Estimates for ideal, clean interfaces

| compound | method | work of separation [J/m²] |
|---|---|---|
| P-3m1 Ta2C(0001) on Cmce CoGe2(110) | estimated r²SCAN+rVV10 | 4.83 |
| rhombohedral SrCN2 (01-12) deposited on hexagonal AgCoO2 (10-10) | estimated r²SCAN+rVV10 | 0.97 |